Neural-network predictions for possibly hypothetical materials:

Q: What does ML-r²SCAN+rVV10 with HSE06 band edges give for Al on Si's site in Sr2GaSiP (space group P21/m) (in the growth that favours it most) (remark: further charges may be stable)?
A: The defect formation energy E^f for a mid-gap Fermi level is 1.15 eV.

Task: estimate the ML-r²SCAN with HSE06 band edges result for aluminum replacing tin (AlSn) in ordered BeSnAs₀.₅P₁.₅ (space group C2, monoclinic) (in the growth that favours it most) (remark: further charges may be stable).
Answer: defect formation energy E^f for a mid-gap Fermi level 0.14 eV

Task: estimate the ML-r²SCAN with HSE06 band edges result for tin replacing bismuth (SnBi) in SrBiO(AsO₄) (space group P1̄, triclinic) (in the growth that favours it most) (remark: further charges may be stable).
Answer: defect formation energy E^f for a mid-gap Fermi level 1.45 eV

Task: estimate the ML model of the study of a defect (r²SCAN, against HSE06's band edges, with one trapped carrier's self-interaction removed) result for interstitial Mo in ScTaO4 (space group P2/c) (remark: further charges may be stable).
Answer: mid-gap defect formation energy in the most favourable chemical-potential limit 0.84 eV

Task: estimate the ML-r²SCAN with HSE06 band edges result for cerium replacing mercury (CeHg) in Na₂HgO₂ (space group I4/mmm, tetragonal) (in the growth that favours it most) (remark: further charges may be stable).
Answer: defect formation energy E^f for a mid-gap Fermi level 3.25 eV

Task: estimate the ML-r²SCAN with HSE06 band edges result for a hydrogen interstitial defect (Hᵢ) in RbAlSiO₄ (space group Pna2₁, orthorhombic) (in the growth that favours it most) (remark: further charges may be stable).
Answer: defect formation energy E^f for a mid-gap Fermi level 1.29 eV

Task: estimate the ML model of the study of a defect (r²SCAN+rVV10, against HSE06's band edges) result for a sulfur self-interstitial (Sᵢ) in ScSb₃S₆ (space group P1, triclinic) (remark: further charges may be stable).
Answer: mid-gap defect formation energy in the most favourable chemical-potential limit 0.82 eV

Task: estimate the ML-r²SCAN with HSE06 band edges result for Mg vacancy in Li2MgSi (space group P-43m) (in the growth that favours it most) (remark: further charges may be stable).
Answer: defect formation energy E^f for a mid-gap Fermi level 0.06 eV

Q: What does an ML model of the study of a defect (r²SCAN, against HSE06's band edges) give for an aluminum interstitial defect (Alᵢ) in ordered Mg₀.₂₅Cd₀.₇₅O (space group P4̄3m, cubic) (remark: further charges may be stable)?
A: The mid-gap defect formation energy in the most favourable chemical-potential limit is -0.95 eV.

Task: estimate the ML-r²SCAN+rVV10 with HSE06 band edges result for a Ho-on-Ag substitution in CsAgPaTe$_{3}$ (space group P2$_{1}$/m) (growth conditions giving the lowest defect formation energy) (remark: further charges may be stable).
Answer: defect formation energy E^f for a mid-gap Fermi level 2.58 eV

Task: estimate the ML-r²SCAN with HSE06 band edges result for a nitrogen interstitial defect (Nᵢ) in ordered CuInSe₁.₅S₀.₅ (space group C2, monoclinic) (in the growth that favours it most) (remark: further charges may be stable).
Answer: defect formation energy E^f for a mid-gap Fermi level 3.70 eV

Task: estimate the ML model of the study of a defect (r²SCAN, against HSE06's band edges) result for Mg on Ga's site in GaTaO4 (space group Pnc2) (remark: further charges may be stable).
Answer: mid-gap defect formation energy in the most favourable chemical-potential limit 0.22 eV

Task: estimate the ML-r²SCAN with HSE06 band edges result for Al on Si's site in Mg2Si11Ge3As12 (space group I-4) (in the growth that favours it most) (remark: further charges may be stable).
Answer: defect formation energy E^f for a mid-gap Fermi level 0.24 eV

Task: estimate the ML-r²SCAN+rVV10 with HSE06 band edges result for Lu on Al's site in AgZn2AlTe4 (space group I-42m) (in the growth that favours it most) (remark: further charges may be stable).
Answer: defect formation energy E^f for a mid-gap Fermi level 1.28 eV

Q: What does ML-r²SCAN+rVV10 with HSE06 band edges give for a tellurium antisite on the aluminum site (TeAl) in NaMgZnAlTe₄ (space group Pc, monoclinic) (in the growth that favours it most) (remark: further charges may be stable)?
A: The defect formation energy E^f for a mid-gap Fermi level is 1.59 eV.

Task: estimate the ML model of the study of a defect (r²SCAN, against HSE06's band edges) result for thulium replacing cadmium (TmCd) in KCdHgHfO₄ (space group P2/m, monoclinic) (remark: further charges may be stable).
Answer: mid-gap defect formation energy in the most favourable chemical-potential limit 1.14 eV

Q: What does ML-r²SCAN with HSE06 band edges give for a fluorine self-interstitial (Fᵢ) in Pr₅Si₂O₈(SO₃)₃F (space group P1̄, triclinic) (in the growth that favours it most) (remark: further charges may be stable)?
A: The defect formation energy E^f for a mid-gap Fermi level is 0.40 eV.

Task: estimate the ML-r²SCAN with HSE06 band edges result for the yttrium vacancy (VY) in Y₂OS₂ (space group P2₁/c, monoclinic) (in the growth that favours it most) (remark: further charges may be stable).
Answer: defect formation energy E^f for a mid-gap Fermi level 1.71 eV

Q: What does ML-r²SCAN+rVV10 with HSE06 band edges give for chlorine replacing selenium (ClSe) in ordered W₀.₅Mo₀.₅Te₀.₅Se₁.₅ (space group P6̄m2, hexagonal) (in the growth that favours it most) (remark: further charges may be stable)?
A: The defect formation energy E^f for a mid-gap Fermi level is 0.96 eV.

Task: estimate the ML-r²SCAN with HSE06 band edges result for indium replacing zirconium (InZr) in ZrO₂ (space group P2₁/c, monoclinic) (in the growth that favours it most) (remark: further charges may be stable).
Answer: defect formation energy E^f for a mid-gap Fermi level 0.29 eV

Task: estimate the ML-r²SCAN with HSE06 band edges result for Cl on O's site in Mg4Nb2O9 (space group P-3c1) (in the growth that favours it most) (remark: further charges may be stable).
Answer: defect formation energy E^f for a mid-gap Fermi level 1.09 eV

Task: estimate the ML model of the study of a defect (r²SCAN, against HSE06's band edges) result for a platinum interstitial defect (Ptᵢ) in CdSe (space group F4̄3m, cubic) (remark: further charges may be stable).
Answer: mid-gap defect formation energy in the most favourable chemical-potential limit 2.20 eV

Task: estimate the ML model of the study of a defect (r²SCAN, against HSE06's band edges) result for interstitial H in Cs2SnGe (space group I-4c2) (remark: further charges may be stable).
Answer: mid-gap defect formation energy in the most favourable chemical-potential limit 1.14 eV

Q: What does an ML model of the study of a defect (r²SCAN, against HSE06's band edges, with one trapped carrier's self-interaction removed) give for magnesium replacing indium (MgIn) in ordered In₀.₈₇₅Al₀.₁₂₅As (space group F4̄3m, cubic) (remark: further charges may be stable)?
A: The mid-gap defect formation energy in the most favourable chemical-potential limit is 0.46 eV.

Task: estimate the ML-r²SCAN with HSE06 band edges result for magnesium replacing scandium (MgSc) in SrCuScSe₃ (space group P2₁/m, monoclinic) (in the growth that favours it most) (remark: further charges may be stable).
Answer: defect formation energy E^f for a mid-gap Fermi level -0.04 eV

Q: What does ML-r²SCAN with HSE06 band edges give for Ge vacancy in LiGeSiP3 (space group Cm) (in the growth that favours it most) (remark: further charges may be stable)?
A: The defect formation energy E^f for a mid-gap Fermi level is 1.64 eV.

Task: estimate the ML-r²SCAN with HSE06 band edges result for O on Ge's site in GeO2 (space group I-42d) (in the growth that favours it most) (remark: further charges may be stable).
Answer: defect formation energy E^f for a mid-gap Fermi level 6.35 eV

Q: What does ML-r²SCAN+rVV10 with HSE06 band edges give for I on Te's site in Nb2SiTe4 (space group P21/c) (in the growth that favours it most) (remark: further charges may be stable)?
A: The defect formation energy E^f for a mid-gap Fermi level is 1.49 eV.

Q: What does an ML model of the study of a defect (r²SCAN, against HSE06's band edges) give for Zr on Al's site in GaAl3N4 (space group Pm) (remark: further charges may be stable)?
A: The mid-gap defect formation energy in the most favourable chemical-potential limit is 1.77 eV.

Q: What does ML-r²SCAN+rVV10 with HSE06 band edges give for zinc replacing thallium (ZnTl) in Tl₂SiS₃ (space group P1̄, triclinic) (in the growth that favours it most) (remark: further charges may be stable)?
A: The defect formation energy E^f for a mid-gap Fermi level is 1.05 eV.

Q: What does an ML model of the study of a defect (r²SCAN, against HSE06's band edges) give for nitrogen replacing oxygen (NO) in ordered Mg₀.₂₅Cd₀.₅Zn₀.₂₅O (space group Imma, orthorhombic) (remark: further charges may be stable)?
A: The mid-gap defect formation energy in the most favourable chemical-potential limit is 3.33 eV.

Task: estimate the ML-r²SCAN with HSE06 band edges result for N on La's site in La4N2S3 (space group Pnnm) (in the growth that favours it most) (remark: further charges may be stable).
Answer: defect formation energy E^f for a mid-gap Fermi level 4.71 eV